BiAu2Ag in P4/mmm by ML-r²SCAN → resistivity at 300 K 18.7 μΩ cm
Zn4Ca2Ge3Si in P-4m2 by ML-r²SCAN → resistivity at 300 K 19.3 μΩ cm
Mo2LiN3 in R-3m by ML-GGA-PBEsol → resistivity at 300 K 42.1 μΩ cm
NiV3Ge2N2 in P4/mmm by ML-r²SCAN → resistivity at 300 K 45.2 μΩ cm
U2ScB2N2 in R-3m by ML-GGA-PBEsol → resistivity at 300 K 41.9 μΩ cm
Be3Al2Si16Ru12 in Cm by ML-r²SCAN → resistivity at 300 K 39.5 μΩ cm
Ni17Co12 in I-43m by ML-PBEsol + SOC → resistivity at 300 K 4.9 μΩ cm
Zr2CBi in P63/mmc by ML-GGA-PBEsol → resistivity at 300 K 19.5 μΩ cm